A fitted model's guesses for real and hypothetical materials (not simulated directly):

| Crystal | Space group | Theory | Result |
|---|---|---|---|
| VI3 | R-3 | ML-r²SCAN+rVV10 | volume 34.6 Å³/atom |
| La3GaB6Ru11 | P-3m1 | ML-r2SCAN | magnitude of the spin polarization at the Fermi level 6.4 % |